These calculated values have been blurred a little, so none is exact

| formula | space group | case | functional | result |
|---|---|---|---|---|
| α-Al2O3 | - | single Zr atom replacing Al as a nearest neighbour of Y on the Al sublattice | approximate HSE06 | energy lowering upon pairing, Y_Al(0) + Zr_Al(+1) → Y_Al–Zr_Al(+1) 0.31 eV |
| HfO2 | Pca21 | complex of a F_O substitution and substitutional Si on the Hf sublattice | approximate HSE06 | (+1/-1) level measured from the valence band maximum 4.76 eV |
| 3C-SiC | - | C in place of one Si atom next to a H_i interstitial | approximate HSE06 | +1/0 charge-state transition energy above the VBM 1.42 eV |
| wurtzite GaN | P63mc | nearest-neighbor pair of substitutional Mg on the Ga sublattice and B at a Ga site | approximate HSE06 | reaction energy gain for B_Ga(0) + Mg_Ga(-1) → B_Ga–Mg_Ga(-1) -0.02 eV |